Learned estimates of DFT results for materials that may not exist:

[ML-r2SCAN+rVV10] (110) Ba2HfS4 surface (space group Pbam): surface energy = 0.61 J/m²
[ML-r2SCAN+rVV10] Mg2Zn6Sn8As9P7 (space group P1), at 300 K: isotopically pure lattice thermal conductivity = 13.8 W/(m K)